Estimated by a model fitted to DFT

1. α-Al2O3 in R-3c, K_Al-Sn_Al pair: ML-predicted HSE06 binding energy (positive if they attract) (K_Al(-2) + Sn_Al(-1) → K_Al–Sn_Al(-3)) -0.32 eV